Surrogate-model predictions

HfZrO4 (Pc), In on Zr's site next to Sc on Zr's site, an ordered alloy; ML-HSE06 (remark: shallow levels aren't counted); (0/+1) CTL above the VBM: 0.51 eV
sapphire (Al2O3), F(i)–O(i); surrogate HSE06 (remark: shallow levels aren't counted); (+1/+2) CTL above the VBM: 0.15 eV
orthorhombic HfO2 (Pca2_1), C(O)–Na(Hf); estimated HSE06 (remark: shallow levels aren't counted); (−2/−1) CTL above the VBM: 3.77 eV
wurtzite GaN, Cu(i)–N(i); ML-HSE06 (remark: shallow levels aren't counted); (+2/+3) CTL above the VBM: 0.03 eV
monoclinic ZrO2 (P21/c), Mg on Zr's site next to Na on Zr's site; estimated HSE06 (remark: shallow levels aren't counted); (−5/−3) CTL above the VBM: 2.35 eV
A-La2O3, Cu(i)–N(i); ML-estimated HSE06 (remark: shallow levels aren't counted); (+2/+3) CTL above the VBM: 1.8 eV
α-quartz SiO2 (P3221), Ca on Si's site next to Se on O's site; ML-predicted HSE06 (remark: shallow levels aren't counted); (+1/+2) CTL above the VBM: 1.57 eV
wurtzite AlN (P63mc), I on N's site next to interstitial H; ML-HSE06 (remark: shallow levels aren't counted); (+1/+3) CTL above the VBM: 1.96 eV
zincite (OZn), H(i)–N(i); ML-HSE06 (remark: shallow levels aren't counted); (0/+1) CTL above the VBM: 0.75 eV
zinc-blende CSi, Al(C)–Hf(C); surrogate HSE06 (remark: shallow levels aren't counted); (0/+1) CTL above the VBM: 1.41 eV
monoclinic Ga2O3, As(O)–K(Ga); ML-HSE06 (remark: shallow levels aren't counted); (−1/+1) CTL above the VBM: 2.64 eV
c-BN, As(B)–H(i); ML-estimated HSE06 (remark: shallow levels aren't counted); (+1/+3) CTL above the VBM: 1.6 eV
C (Fd-3m), Al on C's site next to Te on C's site; ML-estimated HSE06 (remark: shallow levels aren't counted); (0/+1) CTL above the VBM: 4.21 eV